- monoclinic CuGe₂Sb₃ (Cc): ML-r2SCAN best-axis ρλ 137 ×10⁻¹⁶ Ω m²
- hexagonal Ca₂Ga₂As₂Ir (P6̄m2): ML-r2SCAN+rVV10 best-axis ρλ 18 ×10⁻¹⁶ Ω m²
- tetragonal Ba₂MgAg₃Tl₄ (P4̄m2): ML-r2SCAN+rVV10 best-axis ρλ 15 ×10⁻¹⁶ Ω m²
- orthorhombic Ti₃Ni₄As₄ (Immm): ML-r2SCAN best-axis ρλ 21 ×10⁻¹⁶ Ω m²
- tetragonal Pt₆AgSn (P4/mmm): ML-r2SCAN best-axis ρλ 8 ×10⁻¹⁶ Ω m²
- tetragonal Hf₂FeSe₃ (P4̄m2): ML-r2SCAN best-axis ρλ 31 ×10⁻¹⁶ Ω m²
- orthorhombic Ca₅LaAu₆ (Immm): ML-r2SCAN best-axis ρλ 12 ×10⁻¹⁶ Ω m²
- tetragonal BaRhPF (P4/nmm): ML-r2SCAN best-axis ρλ 16 ×10⁻¹⁶ Ω m²
- tetragonal HfFe₄As₂ (P4₂/mnm): ML-r2SCAN best-axis ρλ 15 ×10⁻¹⁶ Ω m²
- monoclinic Fe₂Ni₅Pt₂ (C2/m): ML-r2SCAN best-axis ρλ 9 ×10⁻¹⁶ Ω m²
- tetragonal Cr₁₅Re₄Tc₂Pd₃W₆ (I4/mmm): ML-r2SCAN best-axis ρλ 17 ×10⁻¹⁶ Ω m²
- tetragonal ZrIr₅Si (P4/mmm): ML-r2SCAN best-axis ρλ 10 ×10⁻¹⁶ Ω m²